Surrogate-model predictions for possibly hypothetical materials:

Q: What does ML-r2SCAN give for amorphous Ga66Y34 oxide (remark: a learned potential made the glass)?
A: The static relative permittivity is 13.9.

Task: estimate the ML-r2SCAN result for a (011) slab of Ba-Pd-Tl compound BaPd$_{5}$Tl$_{2}$ (Immm).
Answer: surface energy 0.92 J/m²

Task: estimate the ML-HSE06 result for Zr$_{3}$V$_{6}$Te$_{4}$Se$_{14}$ (Cm).
Answer: predicted energy band gap 0.00 eV

Q: What does ML-HSE06 give for Ag$_{2}$Na$_{3}$As$_{3}$O$_{10}$ (C2/c)?
A: The high-frequency dielectric constant ε$_{∞}$ is 2.84.

Q: What does ML-r2SCAN give for Ce2AgO4 (Fdd2)?
A: The unscreened plasma frequency is 0.49 eV.

Task: estimate the ML-r2SCAN+rVV10 with HSE06 band edges result for the CoSi$_{2}$(110)/single-layer SnO contact (remark: this method failed a lab check).
Answer: electron Schottky barrier 1.59 eV

Task: estimate the ML-r2SCAN+rVV10 with HSE06 band edges result for the LiTaO$_{3}$(11$\bar{2}$0) (lithium niobate type)/Al$_{3}$Sc(111) interface.
Answer: electron Schottky barrier 0.90 eV

Task: estimate the ML-r2SCAN result for the (111) surface of Sr2F5 (C2/m).
Answer: surface energy 0.41 J/m²

Task: estimate the ML-HSE06 result for Cs vacancy in CsSbH2F8 (P-1) (remark: further charges may be stable).
Answer: (0/−) CTL above the VBM 1.64 eV

Q: What does ML-r2SCAN+rVV10 with HSE06 band edges give for Fm$\bar{3}$m CaS(100) contacted by I4/mcm Hf$_{2}$Ge(211), lattice match 2 (remark: this method failed a lab check)?
A: The electron Schottky barrier is 0.47 eV.

Task: estimate the ML-r2SCAN+U result for Na$_{2}$GdAlSi$_{4}$O$_{12}$ (C2).
Answer: predicted energy band gap 5.28 eV

Task: estimate the ML-r2SCAN result for KScMo2O8 (P-3m1).
Answer: high-frequency dielectric constant ε$_{∞}$ 3.06

Task: estimate the ML-r2SCAN result for Ba$_{8}$SrMgTi$_{2}$Nb$_{4}$O$_{24}$ (R$\bar{3}$m).
Answer: formation enthalpy -3.27 eV atom⁻¹

Task: estimate the ML-r2SCAN+rVV10 result for Sc2Te3 (Fddd).
Answer: incompressibility 41.9 GPa

Q: What does ML-r2SCAN give for the Ba–Pd antisite pair in BaPd$_{12}$Si$_{6}$ (barium palladium silicide) (R$\bar{3}$m) (charge: 0)?
A: The energy cost of swapping two nearby atoms is 4.03 eV.

Q: What does an ML model of a learned potential give for amorphous Ge9Te63Se28?
A: The density (d) is 5.20 g/cm³.

Task: estimate the ML-HSE06 on a learned potential's paths result for interstitial Y (Y$_\text{i}$) diffusion in yttrium oxytungstate (P2$_{1}$2$_{1}$2$_{1}$) (ion charge: 3, path: the easiest).
Answer: migration barrier 0.90 eV

Q: What does ML-r2SCAN+U give for Cs2Sb5O10 (P-1)?
A: The incompressibility is 28.4 GPa.

Q: What does ML-r2SCAN and r2SCAN+rVV10 give for CsHgBiAsP$_{2}$ (C2/m)?
A: The static dielectric constant κ is 13.9.

Task: estimate the ML-r2SCAN+rVV10 result for Pb$_{2}$ZnO$_{2}$Br$_{2}$ (P422) (for T = 300 K).
Answer: κ$_{lat}$ without phonon-isotope scattering 1.14 W/m·K

Q: What does ML-r2SCAN with HSE06 band edges give for a RhIn contact on BAs(001) (remark: this method failed a lab check)?
A: The electron Schottky barrier is 1.48 eV.

Q: What does ML-r2SCAN+rVV10 give for glassy Ta$_{0.63}$Ti$_{0.37}$O$_{2.315}$ (remark: a learned potential made the glass)?
A: The mass per unit volume is 6.48 g/cm³.

Task: estimate the ML-r2SCAN+U result for Tl2AgCeI6 (Fm-3m).
Answer: formation enthalpy -1.04 eV atom⁻¹

Q: What does ML-r2SCAN give for the Rh$_3$DyS$_9$(111) surface (Cm, monoclinic)?
A: The ΔE_NH$_{3}$* (r2SCAN) is -1.50 eV.

Q: What does ML-r2SCAN+rVV10 give for glassy Sc$_{0.84}$Pb$_{0.16}$O$_{1.42}$ (remark: a learned potential made the glass)?
A: The mass per unit volume is 4.92 g/cm³.

Task: estimate the ML-r2SCAN with HSE06's shift result for glassy Ga$_{0.38}$Sn$_{0.3}$Te$_{0.17}$Al$_{0.15}$O$_{1.735}$ (remark: a learned potential made the glass; this method failed a lab check).
Answer: predicted Tauc gap energy E$_{T}$ 3.26 eV

Task: estimate the ML-r2SCAN and r2SCAN+rVV10 result for Cu$_{2}$WS$_{7}$ (copper tungsten sulfide) (Cm).
Answer: static dielectric constant κ 6.52

Task: estimate the ML-r2SCAN result for CuAsTe (Pbcn).
Answer: unscreened plasma frequency 1.34 eV

Q: What does ML-HSE06 give for Cr on In's site in InP (P63mc) (remark: further charges may be stable)?
A: The (+/0) CTL above the VBM is 0.10 eV.

Task: estimate the ML-r2SCAN+rVV10 with HSE06 band edges result for the Au(111)/single-layer MoTe$_{2}$ contact (remark: this method failed a lab check).
Answer: electron Schottky barrier 0.62 eV

Q: What does ML-r2SCAN give for the Ti-Mn-Cu compound Ti$_{5}$Mn$_{4}$Cu (P4/mmm)?
A: The unscreened plasma frequency is 3.79 eV.

Task: estimate the ML-r2SCAN+rVV10 result for Sr$_{2}$Al$_{2}$O$_{5}$ (strontium aluminum oxide) (Ima2).
Answer: isotropic average of the lattice thermal conductivity tensor at 300 K without isotopic disorder (phonon Boltzmann equation, r2SCAN meta-GGA) 4.5 W/m·K